Estimates, from a fitted model

Columns: ML-estimated band gap E_g [eV]; ML-estimated electronic permittivity
Ba2GeTe4 1.07, 7.2
SrZnGeS4 3.44, 4.9
Ba4Te3Se9Br2 1.70, 6.2
Pb2SnSb0.9Nb0.1O6.5 3.23, 5.2
La0.56Bi1.44S3 1.01, 12
ZnP12Os4 0.76, 14
HgSc2S4 1.68, 6.8
AlAs0.5P0.5 (F-43m) 2.17, 7.8
Na0.98Cs0.02BiSe2 0.62, 11
VCu1.8Tl1.2S4 1.34, 6.8
Al0.67Ga0.33As 2.18, 9
In2CuS4 (P-3m1) 1.25, 7.4
Li6YInHg2Se8 1.80, 6.0
Li3Ta2AuSe12 0.98, 8
Cs2ZnSn6Ir6Se23 0.96, 9
Rb0.1Tl0.9Cl 3.41, 4.3
Rb3Li3Ta4O13 4.16, 3.6
CeFe3.2P12Ru0.8 0.12, 22
Gd0.95Ho0.05H2NO5 4.88, 3.1
CoSn0.1Pd1.9Se4 0.47, 15
RbY2CuSe4 (Cmcm) 1.68, 6.0
Bi2Si0.39Ge0.61O5 3.49, 4.9
Ba3Nb2CdO9 3.71, 4.6
Co0.6Mg0.4Al2O4 4.00, 3.1
Pt0.06Ru0.94O2 0.56, 15
Sb14PdI16 (P-1) 0.98, 10
InSb2S3.9Te0.1Cl 1.77, 9
Ba3Ga8HgTe16 1.34, 7.9
PtO8Se4F12 3.08, 2.5
Cs2Te0.95Se0.05Br6 2.17, 4.5
Cs3LiCr4Se8 1.08, 7.0
Ba2.85Ca0.15MgTa2O9 4.30, 4.1